Learned estimates of DFT results:

CsBiSiO₄ [No. 11] | ML-DFT (r2SCAN) | band strength A of the most intense IR absorption: 1235 km/mol